Estimates for ideal, clean interfaces

At the surrogate r2SCAN+rVV10 level, Cmcm ScGe2(010) on P63/mmc Zr(0001) shows a work of interfacial separation of 4.22 J/m2.
At the surrogate r2SCAN+rVV10 level, the Co (0001)/Ti-terminated Ti₂AlN (0001) interface (remark: this method has passed no lab check, and failed one on pairs that react) shows a work of separation (WoS) of 5.26 J/m2.